Estimates for ideal, clean interfaces

ML-estimated r2SCAN+rVV10 run on scandium (0001)/gallium oxide (11−20) (corundum type) stack (remark: this method failed a lab check: a work of adhesion's change between two substrates) finished: work of interfacial separation per unit area = 3.92 J/m^2
ML-estimated r2SCAN+rVV10 run on trigonal AgScSe2 (10-10) on top of monoclinic titanium trisulfide (001) finished: interface separation energy = 0.26 J/m^2
ML-estimated r2SCAN+rVV10 run on P-4m2 AlInAs2(100) [zincblende (110)] on R-3m B6As(10-11) finished: interface separation energy = 2.04 J/m^2
ML-estimated r2SCAN+rVV10 run on tetragonal Ti5Si4 (100) on top of hexagonal CaIn2P2 (0001) (remark: this method failed a lab check: work of separation) finished: interface separation energy = 2.28 J/m^2
ML-estimated r2SCAN+rVV10 run on tetragonal copper indium diselenide (101) on top of orthorhombic BaAu2P4 (001) finished: interface separation energy = 0.71 J/m^2
ML-estimated r2SCAN+rVV10 run on Cd(0001) on V-ended V3Si(001) (A15 structure) (remark: this method has passed no lab check, and failed one on pairs that react) finished: work of interfacial separation per unit area = 2.25 J/m^2
ML-estimated r2SCAN+rVV10 run on cubic LaCd (100) on top of cubic tetrairon nitride (111) finished: interface separation energy = 3 J/m^2
ML-estimated r2SCAN+rVV10 run on cubic PtIn2 (111) on top of cubic Co2MnGa (110) finished: interface separation energy = 2.29 J/m^2
ML-estimated r2SCAN+rVV10 run on hexagonal tungsten mononitride (10-10) on top of cubic TiTc (100) finished: interface separation energy = 3.32 J/m^2
ML-estimated r2SCAN+rVV10 run on trigonal SrMg2N2 (0001) on top of trigonal magnesium chloride (0001) finished: interface separation energy = 0.35 J/m^2
ML-estimated r2SCAN+rVV10 run on rhombohedral chromium(III) chloride (0001) on top of trigonal lanthanum oxide (0001) finished: interface separation energy = 0.27 J/m^2
ML-estimated r2SCAN+rVV10 run on I4/mcm Zr2Ni(110) on P63/mmc AuSn(10-11) finished: interface separation energy = 3.3 J/m^2
ML-estimated r2SCAN+rVV10 run on orthorhombic hafnium digermanide (021) on top of hexagonal vanadium phosphide (10-10) finished: interface separation energy = 1.85 J/m^2
ML-estimated r2SCAN+rVV10 run on tetragonal CoPt (101) on top of tetragonal TiAlN2 (110) [rock salt (100)] finished: interface separation energy = 2.36 J/m^2
ML-estimated r2SCAN+rVV10 run on P4/mmm CuAu(101) on I-42d AgAlSe2(101) (remark: this method failed a lab check: work of separation) finished: interface separation energy = 1.23 J/m^2
ML-estimated r2SCAN+rVV10 run on orthorhombic nickel germanide (011) on top of orthorhombic AgCd2GaS4 (110) (remark: this method failed a lab check: work of separation) finished: interface separation energy = 0.95 J/m^2